Estimated by a model fitted to DFT

Within ML-predicted HSE06 hybrid DFT, the complex formed by substitutional chlorine on the carbon site and substitutional scandium on the carbon site in 4H-CSi (remark: shallow levels aren't counted) is found to have an E(+1/+2) - E_VBM of 2.21 eV.

F on N's site next to Ti on Ga's site in wurtzite GaN (space group P63mc) was studied in ML-predicted HSE06 hybrid DFT, where its binding energy for (F_N-Ti_Ga)^+1 from F_N^0 + Ti_Ga^+1 (> 0 is attractive) equals 0.53 eV.

Fe on Al's site next to Mg on Al's site in wurtzite AlN (space group P63mc) was studied in ML-HSE06 hybrid DFT (remark: shallow levels aren't counted), where its E(−1/0) - E_VBM equals 1.09 eV.

The complex formed by a vacant aluminum site and interstitial oxygen in alpha-Al2O3 was studied in ML-HSE06 hybrid DFT, where its binding energy for (Va_Al-O_i)^+3 from Va_Al^+2 + O_i^+1 (> 0 is attractive) equals 1.71 eV.

The complex formed by substitutional aluminum on the molybdenum site and substitutional arsenic on the sulfur site in 2H-MoS2 (space group P63/mmc) was studied in ML-HSE06 hybrid DFT (remark: shallow levels aren't counted), where its E(−1/0) - E_VBM equals 0.22 eV.

Ga migration by the interstitial mechanism in ZrO2 (space group P42/nmc) (tetragonal, charge +3) was studied in ML-HSE06 hybrid DFT, where its migration barrier equals 1.92 eV.

Within surrogate HSE06 hybrid DFT, the complex formed by beryllium at an interstitial site and copper at an interstitial site in diamond cubic Si (remark: shallow levels aren't counted) is found to have an E_CBM - E(0/+1) of 0.15 eV.

The complex formed by substitutional indium on the hafnium site and sodium at an interstitial site in monoclinic HfO2 was studied in ML-estimated HSE06 hybrid DFT (remark: shallow levels aren't counted), where its E(0/+1) - E_VBM equals 0.33 eV.